Approximate values: calculated results with some random noise added.

The approximate HSE06 data give the E_bind (energy released on pairing) for neutral pair from neutral constituents for a hydrogen–vacancy defect pair (H_i–v_C) in 3C-carborundum as about 2.77 eV.
Property: E_bind (energy released on pairing) for (C_O-C_O)⁴⁺ from C_O²⁺ + C_O²⁺; system: C on O's site next to C on O's site in HfZrO4 (Pc, an ordered alloy) (remark: a level of C_O–C_O may be missing); approximate HSE06 value: 3.8 eV.
In the case of the junction between AlAs0.5625P0.4375 and GaAs0.1875P0.8125, pseudomorphic on GaP(001), the valence-band offset (AlAs0.5625P0.4375 minus GaAs0.1875P0.8125) from approximate HSE06 with spin–orbit coupling is -0.13 eV.
According to approximate r2SCAN, the barrier to long-range migration in three dimensions for Sn_i diffusion in aluminium arsenide (neutral) equals 0.94 eV.
In the case of Cl migration by the interstitial mechanism in ZrSiO4 (I41/amd, zircon-type, charge -1) (remark: In r2SCAN a form with the displaced host atom further from the guest, or the host further rearranged, lies up to 0.5 eV below the lowest compact form), the migration energy (Em) parallel to [0 0 1] from approximate r2SCAN is 0.1 eV.
If you need the energy difference, bulk interstitial in Si0.5Ge0.5 minus principal interface site for Li (interstitial) at the boundary between the Si0.5Ge0.5 layer and the underlying Si(001) (1.69·10¹⁴ at./cm²) (remark: the alloy is an ordered stand-in), approximate r2SCAN gives 0.1 eV.
If you need the conduction-band offset (PtSSe minus PtTe2) for 1L-PtSSe/1L-PtTe2, approximate r2SCAN+rVV10 with HSE06 band edges gives about 0.2 eV.
